the cubic Ar(111)/cubic BN(110) interface was studied in ML-r2SCAN+rVV10 (remark: this method failed a lab check), where its separation work equals 0.16 J/m^2.
Within ML-r2SCAN+rVV10, the trigonal SrMg2Bi2(10-11)/hexagonal GaN(11-20) interface (remark: this method failed a lab check) is found to have a separation work of 1.08 J/m^2.
Within ML-r2SCAN+rVV10, the hexagonal ZrTe(11-20)/orthorhombic AlGaN2(100) [wurtzite (11-20)] interface (remark: this method failed a lab check) is found to have a separation work of 1.71 J/m^2.
Within ML-r2SCAN+rVV10, the HfO2(110) [Pca21]/cubic BaS(100) interface (remark: this method failed a lab check) is found to have a separation work of 1.01 J/m^2.
Within ML-r2SCAN+rVV10, Fm-3m LaMg3(100) on I-43d Y2C3(100) (remark: this method failed a lab check) is found to have a separation work of 1.73 J/m^2.
the cubic NaH(100)/tetragonal CuAlSe2(101) interface was studied in ML-r2SCAN+rVV10 (remark: this method failed a lab check), where its separation work equals 0.54 J/m^2.
the cubic Ta(111)/orthorhombic ZnCl2(010) interface was studied in ML-r2SCAN+rVV10 (remark: this method failed a lab check), where its separation work equals 1.75 J/m^2.
Within ML-r2SCAN+rVV10, the rhombohedral PdCoO2(0001)/rhombohedral Sb2TeSe2(0001) interface (remark: this method failed a lab check) is found to have a separation work of 2.40 J/m^2.